These calculated values have been blurred a little, so none is exact

{"compound": "monoclinic HfO2", "system": "lanthanum–zirconium complex (La(Hf)–Zr(Hf))", "method": "approximate hybrid DFT (HSE06)", "remark": "the host may rearrange around La_Hf(+1)", "pairing energy (> 0 is attractive) for La(Hf)^{•} + Zr(Hf)^{×} ⇌ (La(Hf)-Zr(Hf))^{•} [eV]": -0.01}
{"compound": "2H-MoS2", "space_group": "P63/mmc", "system": "Cl on S's site next to interstitial H", "method": "approximate hybrid DFT (HSE06)", "pairing energy (> 0 is attractive) for n-type limit, EF = Ec [eV]": 0.71}